Calculated results with some random noise added

compound & space group & system & functional & E_CBM - E(0/-) [eV] \\
\hline
HfZrO₄ & Pc, #7 & C replacing O complexed with Sr replacing Hf (C_O–Sr_Hf), an ordered alloy & approximate HSE & 2.02 \\